Machine-learning estimates, not calculations

Li_i–Ti_Mo in molybdenite (molybdenum disulphide) [P63/mmc, no. 194] was studied in estimated HSE06 (remark: shallow levels aren't counted), where its (0/-1) charge transition level above the VBM equals 0.19 eV.

Within estimated HSE06, Li_i–Nb_Zr in zircon-type ZrSiO4 (remark: shallow levels aren't counted) is found to have a (+1/0) charge transition level above the VBM of 4.9 eV.

V_Hf–As_O in monoclinic hafnia [P21/c, no. 14] was studied in ML-HSE06 (remark: shallow levels aren't counted), where its (+5/+3) charge transition level above the VBM equals 0.95 eV.

Cl_O–Cl_O in hexagonal lanthana [P-3m1, no. 164] was studied in ML-HSE06 (remark: shallow levels aren't counted), where its (+4/+2) charge transition level above the VBM equals 0.54 eV.

Within ML-predicted HSE06, Cd_Ge–Br_O in hexagonal germania (remark: shallow levels aren't counted) is found to have a (+2/+1) charge transition level above the VBM of 0.26 eV.

Within surrogate HSE06, P on Ga's site next to interstitial Ni in wurtzite GaN [P63mc] (remark: shallow levels aren't counted) is found to have a (+3/+2) charge transition level above the VBM of 0.58 eV.

Within estimated HSE06, Cr_i–N_O in monoclinic zirconium dioxide (remark: shallow levels aren't counted) is found to have a (-1/-2) charge transition level above the VBM of 5.07 eV.

Cl on O's site next to Na on Al's site in alpha-Al2O3 [R-3c] was studied in ML-HSE06 (remark: shallow levels aren't counted), where its (+2/+1) charge transition level above the VBM equals 0.34 eV.

Within ML-predicted HSE06, N_i–Ta_Zn in IGZO [P2/m, no. 10] (ordered alloy) (remark: shallow levels aren't counted) is found to have a (+5/+4) charge transition level above the VBM of 0.13 eV.

P_O–Mg_Si in low quartz (silicon dioxide) was studied in ML-HSE06 (remark: shallow levels aren't counted), where its (-2/-3) charge transition level above the VBM equals 6.13 eV.

Se_N–Ge_Si in β-silicon nitride [P63/m, no. 176] was studied in ML-estimated HSE06 (remark: shallow levels aren't counted), where its (+1/-1) charge transition level above the VBM equals 3.69 eV.

Sb_B–Cl_N in h-boron nitride was studied in ML-predicted HSE06 (remark: shallow levels aren't counted), where its (-1/-2) charge transition level above the VBM equals 5.46 eV.